Surrogate-model predictions

rhombohedral PtCoO2 (0001) grown on hexagonal Tl (10-10) by ML-estimated r2SCAN+rVV10 → work of separation (WoS) 3.2 J m-2
rhombohedral Sr2NI (10-14) grown on rhombohedral RbTmO2 (10-14) by ML-estimated r2SCAN+rVV10 → work of separation (WoS) 0.73 J m-2
hexagonal TiSe (10-10) grown on cubic Ni (111) by ML-estimated r2SCAN+rVV10 → work of separation (WoS) 2.65 J m-2
orthorhombic Ga (111) grown on hexagonal AuSn (0001) by ML-estimated r2SCAN+rVV10 → work of separation (WoS) 1.98 J m-2
monoclinic TaSb2 (20-1) grown on tetragonal SrO2 (001) by ML-estimated r2SCAN+rVV10 (remark: this method failed a lab check: work of separation) → work of separation (WoS) 0.47 J m-2
cubic HoMg (110) grown on cubic Nb (110) by ML-estimated r2SCAN+rVV10 → work of separation (WoS) 2.9 J m-2
Fm-3m Cu(111) on Im-3m Mo(100) by ML-estimated r2SCAN+rVV10 → work of separation (WoS) 3.75 J m-2
trigonal BaMg2P2 (0001) grown on orthorhombic Rb2Se3 (110) by ML-estimated r2SCAN+rVV10 → work of separation (WoS) 0.38 J m-2